* (001) Li2SnTe51Ti26 surface in P1: ML-r²SCAN adsorption energy of Cl by r2SCAN -0.72 eV